tetragonal Ge₂OF₂ [#141] by ML-r2SCAN+SOC => spin-splitting energy ΔE (CB) 0.0 meV